Estimates, from a fitted model

Table. ML-estimated band gap [electron-volts].
InHg4As4.85Br1.15: 1.10
NaICl2: 2.35
Gd0.8La1.2WO6: 4.03
ZnSn0.05As2Ge0.95: 1.09
Cs2SnI5.9Br0.1: 1.31
K3ScAs2O8: 5.25
Si2P3I17: 2.29
PtSnO: 0.75
AlBi0.46As0.54: 1.12
Sn2Tl2Br6: 2.66
MgP0.5As0.5Se2S: 2.22
PrN0.85As0.15: 0.93
Cu0.25Pd0.75MnGe2O6: 2.41
Tb3ErBaS7 [No. 173]: 2.29
CsLaCdSe3: 2.74
EuHg1.5Cd0.5P2: 0.78
Cu2Zn0.77Cd0.23SnS4: 1.46
Ba3La2As4O16: 5.19
P2H18BrN9: 5.68
Tl4SnS3.75O0.25: 1.78
Ba3GeSb2Se8 [No. 62]: 1.12
Ba0.96Sr0.04Be2N2: 2.35
Rb0.4Cs3.6HgTe4HS0.5 [P21/c]: 1.36
Na0.97Tl0.03In5S8: 2.23
Ho0.9Lu0.1ScO3: 5.85
SrGeSe2: 1.51
Ba2SeO: 3.21
Na0.73K0.27Ag2PS4: 2.88
Eu2S3: 1.69
Rb2SrTa2Mo2O13: 3.13
KBa2Nb3O10: 3.28
SrSe6: 1.60